A fitted model's guesses for possibly hypothetical materials (not first-principles results).

Formula; Symmetry; Method; Result
MgAuO2; C2/m; ML-HSE06, on the structure from r2SCAN; high-frequency dielectric constant (HSE06) 6.00
CaF₂; P4₂/mnm, no. 136; ML-r2SCAN; clamped-ion dielectric permittivity ε(∞) 2.00
Mg4Fe5Co3O18; Ama2; ML-r2SCAN; high-frequency dielectric constant ε∞ (r2SCAN) 8.1
LiY₅Mo₂O₁₂; Cm, no. 8; ML-HSE06; clamped-ion dielectric permittivity ε(∞) 4.35
Ba₂SrF₆; Cmce, no. 64; ML-HSE06; clamped-ion dielectric permittivity ε(∞) 2.22
TmAuW₂O₈; P2/c, no. 13; ML-HSE06; clamped-ion dielectric permittivity ε(∞) 4.56
Gd₄CaCu₃O₁₂; P1̄, no. 2; ML-HSE06; clamped-ion dielectric permittivity ε(∞) 7.23
Ho₂MgTiO₆; P2₁/c, no. 14; ML-r2SCAN; high-frequency dielectric constant ε∞ (r2SCAN) 4.49
Rb₂LiNbSe₄; P2₁2₁2₁, no. 19; ML-HSE06; clamped-ion dielectric permittivity ε(∞) 4.16
SrPoO3; P212121; ML-HSE06; clamped-ion dielectric permittivity ε(∞) 4.28
Ba(OH)I; Pnma, no. 62; ML-HSE06; clamped-ion dielectric permittivity ε(∞) 3.32
SrBr₂·6H₂O; P321, no. 150; ML-HSE06; clamped-ion dielectric permittivity ε(∞) 2.49
K₃Ag₃P₂; P1̄, no. 2; ML-HSE06; clamped-ion dielectric permittivity ε(∞) 6.51
Tb6In4Ag2GeS18; Cc; ML-r2SCAN; high-frequency dielectric constant ε∞ (r2SCAN) 6.68
Na₃AsO₃S; R3c, no. 161; ML-r2SCAN; clamped-ion dielectric permittivity ε(∞) 2.76
Sr₂PN₃; P1̄, no. 2; ML-r2SCAN; clamped-ion dielectric permittivity ε(∞) 4.55
Rb₄Sn₅As₁₂Pb₅; I4̄3m, no. 217; ML-HSE06; clamped-ion dielectric permittivity ε(∞) 12.3
K2SrNb2O7; I4/mmm; ML-HSE06; clamped-ion dielectric permittivity ε(∞) 3.93
Ti₂Co₂GaSb; I4̄2d, no. 122; ML-HSE06; clamped-ion dielectric permittivity ε(∞) 19.2
LiH₂PO₃; Pna2₁, no. 33; ML-r2SCAN; clamped-ion dielectric permittivity ε(∞) 2.27
Sr₄O₃F₂; R3̄m, no. 166; ML-HSE06; clamped-ion dielectric permittivity ε(∞) 2.83
ZnInGeN₃; Pna2₁, no. 33; ML-r2SCAN; clamped-ion dielectric permittivity ε(∞) 6.18
RbAgZrS₃; P2₁/m, no. 11; ML-r2SCAN; high-frequency dielectric constant ε∞ (r2SCAN) 5.88
CaBeSbH; P3m1, no. 156; ML-r2SCAN; clamped-ion dielectric permittivity ε(∞) 9.0
Al₅As₂PTe₃; Pmm2, no. 25; ML-r2SCAN; clamped-ion dielectric permittivity ε(∞) 7.83
RbV(ClO4)2; R-3m; ML-r2SCAN; clamped-ion dielectric permittivity ε(∞) 2.91
Cd₃Ga₂S₆; C2, no. 5; ML-r2SCAN; high-frequency dielectric constant ε∞ (r2SCAN) 5.38
Cu2CdSnS4; Pmn21; ML-r2SCAN; clamped-ion dielectric permittivity ε(∞) 9.2
Hf₂ZrSiO₈; P2₁, no. 4; ML-HSE06; clamped-ion dielectric permittivity ε(∞) 4.04
Na6TaVO8; C2/c; ML-r2SCAN; high-frequency dielectric constant ε∞ (r2SCAN) 2.99
KPbCeBr₆; P3̄1c, no. 163; ML-r2SCAN+U and HSE06; clamped-ion dielectric permittivity ε(∞) 3.10
Sr₂ZnAsN; P2₁/m, no. 11; ML-HSE06; clamped-ion dielectric permittivity ε(∞) 7.15